V7Ga3 in C2/m | ML-r2SCAN | plasma frequency ω_p 1.68 eV
RbW30Mo12Bi4 in Fmmm | ML-r2SCAN | estimated bandgap energy 0.00 eV
RbCaCl3 in Pnma, Se substituting for Cl | ML-HSE06 (remark: further charges may be stable) | (0/-) thermodynamic transition level above the valence band edge 3.14 eV
Fr2Sb3 in Fmmm | ML-r2SCAN+rVV10 | hole effective mass 0.55 mₑ
ScZr3Mo8 in R3m, (01-18) surface plane | an ML model of the study of adsorption in HSE06 (starting from r2SCAN's structures) | energy of adsorption of COOH from the Heyd–Scuseria–Ernzerhof (HSE06) functional -2.88 eV
Fm-3m Pt(110) on Cmce FeSi2(110) | ML-r2SCAN+rVV10 with HSE06 band edges (remark: this method failed a lab check) | n-SBH 1.18 eV
Ca3Ge2O7 in P21/c, (1 0 -1) surface plane, from the bulk band edges | ML-r2SCAN | ionisation energy 6.82 eV
Y2Ni2Al in Immm | ML-r2SCAN (remark: without LO-TO splitting) | highest-frequency Γ mode without LO–TO splitting 272 1/cm
melt-quenched amorphous B11Sb32Se57 | ML-r2SCAN (remark: a learned potential made the glass) | dielectric constant κ (static) 21.0
Rb2Si3B2O10 in Fdd2 | ML-r2SCANh | estimated bandgap energy 6.93 eV
Zr6NbV9FeS30 in P-3, (10-11) surface plane | ML-r2SCAN | surface energy σ 0.49 J m-2
Ca2(O2)F2 in C2/m, (1 1 0) surface plane, from the bulk band edges | ML-HSE06 | ionisation energy 6.34 eV
Y3Pt3Ge8 in P4/mmm, (0 0 1) surface plane | ML-r2SCAN | surface energy σ 1.03 J m-2
HfO2/crystalline TaTlN2 interface | ML-r2SCAN (remark: a learned potential made the glass; this method failed a lab check) | WF_eff 4.15 eV
cubic AlAs(110)/perovskite YCrO3(001) heterojunction | ML-r2SCAN+rVV10 with HSE06 band edges | valence band lineup (AlAs measured from YCrO3) 2.00 eV
PtS2 monolayer/Mg(10-10) | ML-r2SCAN+rVV10 | work per unit area to rigidly separate the interface 1.71 J m-2